# Properties predicted by machine learning for materials that may not exist

Formula  Symmetry  Functional  Bulk modulus K [GPa]
Hf₂AuP  R3̄m, rhombohedral  ML-DFT-r2SCAN  144
Rb₂ZnSb₆Te₂Se₉  Ibam, orthorhombic  ML-r2SCAN+rVV10  24
Rb₂Li₂HoTmF₁₀  P1, triclinic  ML-DFT-r2SCAN  48
ReAgSi  Fdd2, orthorhombic  ML-DFT-r2SCAN  184
Zr₂B  Pnnm, orthorhombic  ML-DFT-r2SCAN  132
Ga₁₂Cu₄IrPd₃  P2₁/m, monoclinic  ML-r2SCAN+rVV10  122
Y₂Te₃  Fddd, orthorhombic  ML-r2SCAN+D4  34
FeO₂  Pnnm, orthorhombic  ML-r2SCAN+U  187
Al₂ZnGa₅  P4₂/m, tetragonal  ML-DFT-r2SCAN  68
Mg8ZrScAl15Pt15  C2  ML-DFT-r2SCAN  138
Ca₂Ni₆P₃  P6̄2m, hexagonal  ML-DFT-r2SCAN  135
Y₇Bi₄  C2/m, monoclinic  ML-r2SCAN+rVV10  61
CuGeAsTe  C2/m, monoclinic  ML-DFT-r2SCAN  58
La₂ScPd₉  P4/mmm, tetragonal  ML-DFT-r2SCAN  130
Te₄Ir₃  C2/m, monoclinic  ML-DFT-r2SCAN  113
Ba3YZn4  P4/mmm  ML-DFT-r2SCAN  30